These calculated values have been blurred a little, so none is exact.

For a system consisting of diffusion of interstitial Ru in bixbyite yttria (Ia3̄, #206, q=+2) (remark: At the highest saddle the closed shell isn't the lowest electronic state; If the spin changes on the way, to 2 unpaired electrons, the barrier in r2SCAN could be as low as 3.00 eV; If the spin changes on the way, to 2 unpaired electrons, the barrier in HSE06 could be as low as 3.08 eV; If the spin changes on the way, to 4 unpaired electrons, the barrier in r2SCAN in the smaller cell could be as low as 3.35 eV), the approximate r²SCAN 3D migration barrier is about 4.00 eV.
Applied to diffusion of interstitial Al in ordered zinc-blende SiGe (F4̄3m, #216, q=+1) (remark: At the highest saddle the closed shell isn't the lowest electronic state; If the spin changes on the way, to 2 unpaired electrons, the barrier in r2SCAN could be as low as 1.22 eV), approximate HSE gives the 3D migration barrier as 1.2 eV.
Property: ΔEm ([0 0 1] direction); system: diffusion of interstitial Zr in orthorhombic disilicon dinitride oxide (Cmc2₁, #36, q=+2, unpaired electrons: 2); approximate r²SCAN value: about 1.33 eV.
Using approximate r²SCAN, we find that the ΔEm ([0 0 1] direction) for diffusion of interstitial Mn in orthorhombic disilicon dinitride oxide (Cmc2₁, #36, q=0, unpaired electrons: 3) (remark: In HSE06 the form with 5 unpaired electrons is 0.12 eV lower, and its own barrier is 0.47 eV) is 0.70 eV.
For diffusion of interstitial Si in ordered zinc-blende InGaAs₂ (P4̄m2, #115, q=+2), the approximate r²SCAN migration energy in the (0 0 1) plane is 0.2 eV.
Q: What is the approximate r²SCAN ΔEm ([0 0 1] direction) for diffusion of interstitial Br in β-silicon nitride (P6₃/m, #176, q=-1)? A: about 0.2 eV.
For diffusion of the Nb_Ti-Va_Ti complex in rock-salt titanium nitride (Fm3̄m, #225), the 3D migration barrier expected from approximate r²SCAN is 4.9 eV.
The approximate HSE prediction for the 3D migration barrier of P migration by the interstitial mechanism in LaAlO3 (R-3c, rhombohedral, charge +5) (remark: r2SCAN's barrier changed by +0.54 eV from the smaller supercell to the larger, so it may not be converged in the cell's size) is about 1.62 eV.
The approximate HSE data give the ΔEm ([1 1 0] direction) for diffusion of interstitial S in wurtzite beryllium oxide (P6₃mc, #186, q=+2) as about 0.86 eV.
Approximate r²SCAN | diffusion of interstitial F in zinc-blende indium phosphide (F4̄3m, #216, q=-1) | 3D migration barrier | 0.72 eV
Property: 3D migration barrier; system: diffusion of the Ca_Al-Va_Al complex in zinc-blende aluminum arsenide (F4̄3m, #216, q=-4) (remark: The guest and the vacancy have formal charges of one sign, so they may repel, and be kept together only by the definition; In r2SCAN a form with the empty site further from the guest, or the host further rearranged, lies up to 0.1 eV below the lowest compact form; The r2SCAN search in 216 sites also met a path whose top is at only about 1.5 eV); approximate r²SCAN value: about 1.6 eV.
The entry for diffusion of interstitial Sb in rutile titanium dioxide (P4₂/mnm, #136, q=+5) (remark: r2SCAN's barrier changed by -0.58 eV from the smaller supercell to the larger, so it may not be converged in the cell's size) records the approximate HSE migration energy in the (0 0 1) plane as about 1.35 eV.
The approximate r²SCAN prediction for the 3D migration barrier of Li migration by the interstitial mechanism in ZnS (F-43m, zinc-blende, charge +1) is about 0.28 eV.
In this work, the ΔEm ([0 0 1] direction) for diffusion of interstitial Ta in polar orthorhombic hafnia (Pca2₁, #29, q=+2, unpaired electrons: 1) (remark: r2SCAN's barrier changed by +0.33 eV from the smaller supercell to the larger, so it may not be converged in the cell's size) at the approximate HSE level is about 2.27 eV.
Note that the approximate HSE ΔEm ([0 0 1] direction) for diffusion of interstitial F in ordered ferroelectric HZO (Pc, #7, q=-1) is 0.63 eV.
The 3D migration barrier that approximate HSE assigns to diffusion of interstitial Fe in bixbyite scandia (Ia3̄, #206, q=+1, unpaired electrons: 3) is about 1.3 eV.
The approximate HSE value of the migration energy in the (0 0 1) plane for Cu migration by the vacancy mechanism in BeO (P63mc, wurtzite, on Be's site, paired with a vacancy of Be, charge -2, unpaired electrons: 1) is 1.87 eV.
Density functional theory with approximate r²SCAN puts the ΔEm ([0 0 1] direction) for Ar migration by the interstitial mechanism in SiO2 (P3221, α-quartz, charge 0) at about 0.03 eV.
